Values estimated by a neural network for possibly hypothetical materials (not first-principles results)

formula, functional, remark, static dielectric constant
amorphous Zn0.48Ge0.44Al0.08O1.48, ML-r2SCAN, a learned potential made the glass, 10
amorphous Ti0.45Hf0.36Si0.19O2, ML-r2SCAN, a learned potential made the glass, 17